compound; theory; remark; result
Ba0.5Sr0.5Zr0.75Ti0.25O3/LaLuO3 on PbHf0.75Ti0.25O3(001); an ML model of a dielectric-dependent hybrid+SOC; this method failed a lab check; conduction-band offset (LaLuO3 minus Ba0.5Sr0.5Zr0.75Ti0.25O3) 2.76 eV
SrGeO3/Pb0.5Ca0.5HfO3 heterojunction, coherently strained to (001)-oriented SrTiO3; an ML model of a dielectric-dependent hybrid+SOC; this method failed a lab check; conduction-band offset (Ca0.5Pb0.5HfO3 minus SrGeO3) 2.99 eV
LaScO3/LaSc0.75Ga0.25O3 heterojunction, coherently strained to (001)-oriented GdScO3; an ML model of a dielectric-dependent hybrid+SOC; this method failed a lab check; conduction-band offset (LaGa0.25Sc0.75O3 minus LaScO3) 0.17 eV
LaGaO3/BiAlO3 on KTaO3(001); an ML model of a dielectric-dependent hybrid+SOC; this method failed a lab check; conduction-band offset (BiAlO3 minus LaGaO3) -2.08 eV
AgNbO3/LaSc0.25Al0.75O3 heterojunction, coherently strained to (001)-oriented PrScO3; an ML model of a dielectric-dependent hybrid+SOC; this method failed a lab check; conduction-band offset (LaAl0.75Sc0.25O3 minus AgNbO3) 2.86 eV
β-Al0.25In0.25Ga1.5O3/β-AlGa0.75In0.25O3 heterojunction, coherently strained to (010)-oriented β-Al0.75Ga1.25O3; an ML model of a dielectric-dependent hybrid+SOC; this method failed a lab check; conduction-band offset (β-AlIn0.25Ga0.75O3 minus β-Al0.25In0.25Ga1.5O3) 0.66 eV
β-In0.5Ga1.5O3/β-Al0.25In0.5Ga1.25O3 on β-Ga2O3(001); an ML model of a dielectric-dependent hybrid+SOC; this method failed a lab check; conduction-band offset (β-Al0.25In0.5Ga1.25O3 minus β-In0.5Ga1.5O3) 0.14 eV
PbTiO3/CaZrO3 on Ba0.5Pb0.5TiO3(001); an ML model of a dielectric-dependent hybrid+SOC; this method failed a lab check; conduction-band offset (CaZrO3 minus PbTiO3) 2.32 eV
β-In2O3/β-In0.25Al0.75GaO3 heterojunction, coherently strained to (001)-oriented β-Al0.5Ga1.5O3; an ML model of a dielectric-dependent hybrid+SOC; this method failed a lab check; conduction-band offset (β-Al0.75In0.25GaO3 minus β-In2O3) 1.66 eV
β-Ga1.5Al0.5O3/β-In0.5Al1.5O3 heterojunction, coherently strained to (−201)-oriented β-Al0.5Ga1.5O3; an ML model of a dielectric-dependent hybrid+SOC; this method failed a lab check; conduction-band offset (β-Al1.5In0.5O3 minus β-Al0.5Ga1.5O3) 0.59 eV
NaTaO3/KNb0.5Ta0.5O3 heterojunction, coherently strained to (001)-oriented GdScO3; an ML model of a dielectric-dependent hybrid+SOC; this method failed a lab check; conduction-band offset (KTa0.5Nb0.5O3 minus NaTaO3) -0.75 eV
YInO3/Y0.5Bi0.5Ga0.75Lu0.25O3 heterojunction, coherently strained to (001)-oriented KTaO3; an ML model of a dielectric-dependent hybrid+SOC; this method failed a lab check; conduction-band offset (Y0.5Bi0.5Ga0.75Lu0.25O3 minus YInO3) 0.09 eV
β-In0.5Al0.5GaO3/β-Al0.25In0.25Ga1.5O3 heterojunction, coherently strained to (010)-oriented β-Al0.5In0.5GaO3; an ML model of a dielectric-dependent hybrid+SOC; this method failed a lab check; conduction-band offset (β-Al0.25In0.25Ga1.5O3 minus β-Al0.5In0.5GaO3) 0.04 eV
β-Al0.5In0.5GaO3/β-Al0.75Ga1.25O3 on β-In0.25Ga1.75O3(010); an ML model of a dielectric-dependent hybrid+SOC; this method failed a lab check; conduction-band offset (β-Al0.75Ga1.25O3 minus β-Al0.5In0.5GaO3) 0.76 eV
La0.5Y0.5Sc0.75Lu0.25O3/CaSnO3 on KNbO3(001); an ML model of a dielectric-dependent hybrid+SOC; this method failed a lab check; conduction-band offset (CaSnO3 minus La0.5Y0.5Sc0.75Lu0.25O3) -2.54 eV
Ba0.5Pb0.5Hf0.25Ti0.75O3/BiIn0.25Sc0.75O3 heterojunction, coherently strained to (001)-oriented SrTiO3; an ML model of a dielectric-dependent hybrid+SOC; this method failed a lab check; conduction-band offset (BiSc0.75In0.25O3 minus Ba0.5Pb0.5Hf0.25Ti0.75O3) 1.16 eV
SrHfO3/KNbO3 heterojunction, coherently strained to (001)-oriented SrTiO3; an ML model of a dielectric-dependent hybrid+SOC; this method failed a lab check; conduction-band offset (KNbO3 minus SrHfO3) -3.12 eV
β-Ga2O3/β-AlGaO3 heterojunction, coherently strained to (001)-oriented β-Al0.25In0.25Ga1.5O3; an ML model of a dielectric-dependent hybrid+SOC; this method failed a lab check; conduction-band offset (β-AlGaO3 minus β-Ga2O3) 0.87 eV
Ca0.5Pb0.5Zr0.5Hf0.5O3/Bi0.5Y0.5GaO3 heterojunction, coherently strained to (001)-oriented SrTiO3; an ML model of a dielectric-dependent hybrid+SOC; this method failed a lab check; conduction-band offset (Y0.5Bi0.5GaO3 minus Ca0.5Pb0.5Zr0.5Hf0.5O3) -0.36 eV
β-Al0.25In0.25Ga1.5O3/β-Al0.5Ga1.5O3 on β-Al0.5In0.25Ga1.25O3(−201); an ML model of a dielectric-dependent hybrid+SOC; this method failed a lab check; conduction-band offset (β-Al0.5Ga1.5O3 minus β-Al0.25In0.25Ga1.5O3) 0.19 eV
LaSc0.75Y0.25O3/KNbO3 on SmScO3(001); an ML model of a dielectric-dependent hybrid+SOC; this method failed a lab check; conduction-band offset (KNbO3 minus LaSc0.75Y0.25O3) -3.38 eV
β-Al0.5In0.25Ga1.25O3/β-AlGaO3 heterojunction, coherently strained to (010)-oriented β-Al0.25In0.5Ga1.25O3; an ML model of a dielectric-dependent hybrid+SOC; this method failed a lab check; conduction-band offset (β-AlGaO3 minus β-Al0.5In0.25Ga1.25O3) 0.73 eV
CaGe0.5Ti0.5O3/KTaO3 heterojunction, coherently strained to (001)-oriented BiAl0.75Sc0.25O3; an ML model of a dielectric-dependent hybrid+SOC; this method failed a lab check; conduction-band offset (KTaO3 minus CaTi0.5Ge0.5O3) -1.22 eV
LaSc0.25Al0.75O3/SrGe0.75Ti0.25O3 heterojunction, coherently strained to (001)-oriented PbHf0.75Sn0.25O3; an ML model of a dielectric-dependent hybrid+SOC; this method failed a lab check; conduction-band offset (SrTi0.25Ge0.75O3 minus LaAl0.75Sc0.25O3) -2.06 eV
SrHfO3/BaTi0.75Ge0.25O3 on Sr0.5Pb0.5Zr0.25Sn0.75O3(001); an ML model of a dielectric-dependent hybrid+SOC; this method failed a lab check; conduction-band offset (BaTi0.75Ge0.25O3 minus SrHfO3) -2.45 eV
Ba0.5Ca0.5Hf0.25Ti0.75O3/LaLu0.25Sc0.75O3 heterojunction, coherently strained to (001)-oriented PbZr0.25Ti0.75O3; an ML model of a dielectric-dependent hybrid+SOC; this method failed a lab check; conduction-band offset (LaSc0.75Lu0.25O3 minus Ba0.5Ca0.5Hf0.25Ti0.75O3) 2.93 eV
KNb0.75Ta0.25O3/PbHfO3 heterojunction, coherently strained to (001)-oriented PrScO3; an ML model of a dielectric-dependent hybrid+SOC; this method failed a lab check; conduction-band offset (PbHfO3 minus KTa0.25Nb0.75O3) 1.02 eV
La0.5Y0.5Sc0.25In0.75O3/Ca0.5Ba0.5ZrO3 heterojunction, coherently strained to (001)-oriented SrHf0.5Ge0.5O3; an ML model of a dielectric-dependent hybrid+SOC; this method failed a lab check; conduction-band offset (Ba0.5Ca0.5ZrO3 minus La0.5Y0.5Sc0.25In0.75O3) -0.58 eV
PbTiO3/PbHfO3 heterojunction, coherently strained to (001)-oriented KTaO3; an ML model of a dielectric-dependent hybrid+SOC; this method failed a lab check; conduction-band offset (PbHfO3 minus PbTiO3) 0.36 eV
LaIn0.75Al0.25O3/Pb0.5Ba0.5TiO3 heterojunction, coherently strained to (001)-oriented Ba0.5Sr0.5TiO3; an ML model of a dielectric-dependent hybrid+SOC; this method failed a lab check; conduction-band offset (Ba0.5Pb0.5TiO3 minus LaAl0.25In0.75O3) -2.18 eV
CaSnO3/LaScO3 heterojunction, coherently strained to (001)-oriented SrHf0.25Ti0.75O3; an ML model of a dielectric-dependent hybrid+SOC; this method failed a lab check; conduction-band offset (LaScO3 minus CaSnO3) 2.16 eV
NaTaO3/BaTiO3 heterojunction, coherently strained to (001)-oriented SrTiO3; an ML model of a dielectric-dependent hybrid+SOC; this method failed a lab check; conduction-band offset (BaTiO3 minus NaTaO3) -0.55 eV